Machine-learning estimates, not calculations

* P21212 Pd7Se4(100) on Pm-3m TmMg(100): estimated r²SCAN+rVV10 interfacial work of separation 4 J/m2
* Fm-3m KI(100) on P21/m TiS3(001): estimated r²SCAN+rVV10 interfacial work of separation 0.2 J/m2
* Fe2P-type Pd2Si(0001) on an orthorhombic Pd3B(010) substrate: estimated r²SCAN+rVV10 interfacial work of separation 3 J/m2
* rhombohedral RbErS2(0001) on a cubic Rb2O(111) substrate: estimated r²SCAN+rVV10 interfacial work of separation 0.6 J/m2
* R-3m PtCoO2(01-12) on P63/mmc Nb2AlC(10-10): estimated r²SCAN+rVV10 interfacial work of separation 2.3 J/m2
* hexagonal Mg(0001) on a hexagonal CdS(0001)B substrate: estimated r²SCAN+rVV10 (remark: this method failed a lab check: work of separation) interfacial work of separation 1.1 J/m2
* P63/mmc Hf(10-10) on I4/mmm HfH2(112): estimated r²SCAN+rVV10 interfacial work of separation 4 J/m2
* rhombohedral Y2C(10-14) on a tetragonal CuAu(101) substrate: estimated r²SCAN+rVV10 interfacial work of separation 2.5 J/m2